Machine-learning estimates, not calculations

{"formula": "ScAl3(111) (Pm-3m) on a Na2O(111) (Fm-3m) substrate", "xc": "ML-r²SCAN+rVV10", "remark": "this method failed a lab check: work of separation", "work of separation [J/m²]": 0.45}